compound	functional	unrelaxed W_sep [J/m^2]
monolayer SnS on Ru(0001)	ML-r²SCAN+rVV10	2.34